Estimated by a model fitted to DFT

compound; symmetry; case; theory; result
bulk 2H-WS2; -; nearest-neighbour pair of C substituting for S and the Ni_i defect; ML-HSE06; binding energy (positive if they attract) (Fermi level at mid-gap) 1.23 eV
diamond-cubic Ge; Fd-3m; interstitial Cr next to interstitial Na; estimated HSE06; binding energy of the complex formed via Cr_i(0) + Na_i(+1) → Cr_i–Na_i(+1) 0.37 eV
2H-WSe2; -; P on Se's site next to P on W's site; estimated HSE06; binding energy, neutral complex from neutral partners 0.82 eV
monoclinic HfO2; P21/c; Te on O's site next to a vacancy of O; ML-estimated HSE06; equilibrium binding energy at the conduction band's bottom 1.24 eV
rutile SnO2; P42/mnm; As atom occupying a Sn site paired with Lu substituting for Sn; estimated HSE06; stabilization energy of the pair in As_Sn(+1) + Lu_Sn(-1) → As_Sn–Lu_Sn(0) 0.76 eV
bixbyite Sc2O3; -; complex of a Be atom occupying a Sc site and C substituting for O; ML-HSE06; binding energy of the neutral pair 3.82 eV
wurtzite GaN; P63mc; C on Ga's site next to Na on Ga's site; ML-predicted HSE06; binding energy (attraction positive) for C_Ga(+2) + Na_Ga(0) → C_Ga–Na_Ga(+2) 1.6 eV
alpha-quartz SiO2; P3221; one As atom in place of a host Si atom directly beside one Te atom in place of a host O atom; estimated HSE06; binding energy when E_F lies at the valence band's top -0.79 eV
β-Ga2O3; C2/m; As_O-In_Ga pair; estimated HSE06; binding energy (positive if they attract) (As_O(-1) + In_Ga(0) → As_O–In_Ga(-1)) -0.04 eV
corundum (Al2O3); -; C substituting for Al next to an extra Mn atom between lattice sites; ML-predicted HSE06; binding energy of the +5 complex 0.42 eV
HfZrO4; Pc; complex of a single C atom replacing O and the Zn_Hf substitutional defect at nearest-neighbour separation, an ordered alloy; estimated HSE06; stabilization energy of the pair in C_O(+6) + Zn_Hf(-2) → C_O–Zn_Hf(+4) 3.99 eV
bixbyite In2O3; Ia-3; As on O's site next to Cd on In's site; ML-HSE06; energy lowering upon pairing, As_O(+1) + Cd_In(-1) → As_O–Cd_In(0) 1 eV
α-SnO; P4/nmm; complex of Ge on the Sn site and a missing Sn atom; estimated HSE06; Fermi-level-dependent binding energy at the conduction band's bottom 0.07 eV
zircon-type HfSiO4; -; one Co atom in an interstitial position with Ba substituting for Hf as its nearest neighbour; ML-predicted HSE06; binding energy of the pair in charge state -3 -0.28 eV
zinc-blende GaAs; -; Sn in place of one Ga atom beside Li substituting for Ga; ML-HSE06; binding energy (positive if they attract) (Li_Ga(-2) + Sn_Ga(+1) → Li_Ga–Sn_Ga(-1)) 0.6 eV
cubic BN; -; first-neighbour pair formed by the Si_B substitutional defect and the Y-on-B substitution; ML-estimated HSE06; binding energy of the neutral pair 0.43 eV
argutite (GeO2); -; Cd_Ge-P_O pair; estimated HSE06; neutral-state association energy 2.71 eV
InGaZnO4; P2/m; Ca substituting for In adjacent to Ti occupying one Ga site, an ordered alloy; ML-estimated HSE06; binding energy (Fermi level at mid-gap) 0.41 eV
zinc-blende SiC; -; Ge substituting for Si in the first coordination shell of Au on the C sublattice; estimated HSE06; binding energy (positive if they attract) (Au_C(0) + Ge_Si(0) → Au_C–Ge_Si(0)) 0.18 eV
C; Fd-3m; O on C's site next to interstitial Cr; ML-predicted HSE06; binding energy (positive if they attract) (O_C(+1) + Cr_i(+1) → O_C–Cr_i(+2)) 2.37 eV
rutile TiO2; -; nearest-neighbor pair of a Na_i interstitial and tin substituting for titanium; ML-HSE06; E_B (neutral) -0.06 eV
fluorite CeO2; -; nearest-neighbor pair of a Fe_Ce substitution and calcium in place of one cerium atom; estimated HSE06; complex binding energy for total charge -1 0.6 eV
hexagonal La2O3; P-3m1; single La interstitial in the first coordination shell of substitutional Cd on the La site; ML-predicted HSE06; association energy for Cd_La(-1) + La_i(-1) → Cd_La–La_i(-2) 1.46 eV
zinc-blende CdTe; -; In substituting for Cd next to S substituting for Te; ML-predicted HSE06; defect-pair binding energy for In_Cd(+1) + S_Te(0) → In_Cd–S_Te(+1) 0.08 eV